ML estimates for real and hypothetical materials:

Calculations on Ti4Fe2As3 (Amm2) with ML-r²SCAN yield an ωp of 1.8 eV.

With ML-r²SCAN, we obtain for NiRuRh6 (C2/m) an ωp of 4.7 eV.

With ML-r²SCAN, we obtain for Zr6PtIn (Pm-3) an ωp of 3.2 eV.

Calculations on TaWMo2 (Fm-3m) with ML-r²SCAN yield an ωp of 7.3 eV.